Machine-learning estimates (not simulated directly)

When a (1 0 2)-oriented surface of Ca12H4Si3O16 (space group P-4) (from the bulk band edges) is calculated with ML-r²SCAN, the electron affinity is 0.12 eV.

When a (2 0 -1)-oriented surface of K2WO3S (space group C2/m) (from the bulk band edges) is calculated with ML-r²SCAN, the electron affinity is 1.38 eV.

We ran ML-HSE on a (0001)-oriented surface of Sc2Al4O9 (space group P-3c1) (from the bulk band edges) and found that its electron affinity is 0.06 eV.

When a (0 0 1)-oriented surface of Cd3SrAs2O9 (space group C2/c) (from the bulk band edges) is calculated with ML-r²SCAN, the electron affinity is 4.02 eV.

When the (011) surface of BaAlF5 (space group P212121) (from the bulk band edges) is calculated with ML-r2SCAN+U, the electron affinity is 0.56 eV.

When a (1 0 1)-oriented surface of Fr2Rb3Br4F25 (space group Immm) (from the bulk band edges) is calculated with ML-r²SCAN, the electron affinity is 4.15 eV.

When a (1 0 0)-oriented surface of SbPS3 (space group C2/m) (from the bulk band edges) is calculated with ML-HSE, the electron affinity is 4.04 eV.

When a (0 0 1)-oriented surface of Na4LiF5 (space group I4/m) (from the bulk band edges) is calculated with ML-r2SCAN+rVV10, the electron affinity is -0.41 eV.

We ran ML-HSE on a (1 0 -1)-oriented surface of AgGaGe2O6 (space group C2/c) (from the bulk band edges) and found that its electron affinity is 5.44 eV.

When the (10-10) surface of CaZn4S5 (space group P3m1) (from the bulk band edges) is calculated with ML-r²SCAN, the electron affinity is 3.25 eV.

When the (100) surface of As3F8 (space group P21/c) (from the bulk band edges) is calculated with ML-HSE, the electron affinity is 2.69 eV.

We ran ML-r²SCAN on a (1 0 1)-oriented surface of NaFe(SO4)F (space group Pnma) (from the bulk band edges) and found that its electron affinity is 2.00 eV.

We ran ML-r²SCAN on a (0 1 3)-oriented surface of Ba2YTa3O11 (space group Immm) (from the bulk band edges) and found that its electron affinity is 2.95 eV.

When a (1 1 0)-oriented surface of Hg2GeSiSb4 (space group I-4) (from the bulk band edges) is calculated with ML-r²SCAN, the electron affinity is 4.74 eV.

We ran ML-HSE on a (0001)-oriented surface of Ge2Bi2Te5 (space group P-3m1) (from the bulk band edges) and found that its electron affinity is 4.18 eV.

We ran ML-r2SCAN+U on the (11-20) surface of NaMgCl3 (space group P63/mmc) (from the bulk band edges) and found that its electron affinity is 2.01 eV.